Machine-learning estimates for possibly hypothetical materials:

MoRh$_3$/AlGaSb$_2$ (110) interface / ML-r²SCAN with HSE06 band edges (remark: this method failed a lab check) / electron barrier height: 0.5 eV
palladium monosilicide/β-Ga$_2$O$_3$ (100) interface / ML-r²SCAN with HSE06 band edges (remark: this method failed a lab check) / electron barrier height: 0.4 eV